Q: What does ML-r²SCAN+rVV10 give for Y2Sc6Bi2Te15 [P4_2/mnm]?
A: The mh* is 0.49 m₀.

Task: estimate the ML-r²SCAN+rVV10 result for Y2ZrSe5 [Cmcm].
Answer: enthalpy of formation -1.89 eV atom⁻¹